Compound	Symmetry	Method	Elastic anisotropy index Aᵁ
Ru4Cr2Mn4Ba3C3	Cmcm	ML-r2SCAN	1.08
LiWSbO6	P-31c	ML-r2SCAN	1.63